| Compound | Symmetry | Case | Theory | Remark | Result |
|---|---|---|---|---|---|
| Li5TiN3 | Imm2 | (110) surface, from the bulk band edges | ML-DFT-HSE06 | - | ionization energy 3.86 eV |
| Sr<sub>3</sub>Mn<sub>9</sub>PO<sub>20</sub> | Pnma | - | ML-DFT-r2SCAN | - | predicted band gap 0.86 eV |
| Mg<sub>3</sub>Al<sub>3</sub>SbGe<sub>2</sub>O<sub>14</sub> | P321 | V<sub>Ge</sub><sup>0</sup>, Ge-rich chemical potentials | ML-DFT-r2SCAN | - | formation energy 10.29 eV |
| Ti<sub>2</sub>InPd | Fm-3m | (331) face | ML-DFT-PBEsol | - | work function 4.19 eV |
| Mo<sub>0.46</sub>Te<sub>0.35</sub>Se<sub>0.19</sub> glass | - | - | ML-r²SCAN+rVV10 | a learned potential made the glass | formation energy -0.16 eV/atom |
| Y<sub>2</sub>TiO<sub>5</sub> | Pnma | Nb<sub>Ti</sub> | ML-r²SCAN with HSE06 band edges | further charges may be stable | transition level above valence band (0/-1) 4.90 eV |
| ordered SnSe<sub>0.5</sub>S<sub>0.5</sub> | P2<sub>1</sub>/m | - | ML-r²SCAN+rVV10 | without LO-TO splitting | highest zone-center phonon 262 cm⁻¹ |
| V<sub>5</sub>WCr<sub>4</sub> | P4/mmm | - | ML-DFT-r2SCAN | - | formation energy 0.03 eV per atom |
| BaBr<sub>2</sub>(001) contacted by Zr(10-11) | - | - | ML-r²SCAN+rVV10 with HSE06 band edges | this method failed a lab check | electron barrier 0.97 eV |
| BaMg<sub>2</sub>As<sub>2</sub>(0001)/TaP(101) interface | - | - | ML-r²SCAN+rVV10 | this method failed a lab check | work of separation 1.62 J/m² |
| TlHgRbBr<sub>2</sub> | P1 | - | ML-DFT-HSE06 | - | predicted band gap 2.56 eV |
| Sc<sub>4</sub>Co<sub>7</sub>Si<sub>6</sub> | Im-3m | (110) face | an ML model of the study of adsorption in HSE06+D4 (starting from r²SCAN's structures) | - | adsorption energy of H by HSE06+D4 -1.27 eV |
| Np<sub>3</sub>As | Cmmm | (131) face | ML-DFT-r2SCAN | - | surface energy 1.11 J/m² |
| BeAl<sub>2</sub>O<sub>4</sub>(010) contacted by HfTe<sub>3</sub>(001) | - | - | ML-r²SCAN+rVV10 with HSE06 band edges | this method failed a lab check | electron barrier 4.97 eV |
| LiSiB<sub>6</sub> | P-1 | - | ML-DFT-HSE06 | - | predicted band gap 2.38 eV |
| SnSbTe<sub>2</sub> | P4/mmm | (312) face | ML-r²SCAN+rVV10 | - | surface energy 0.32 J/m² |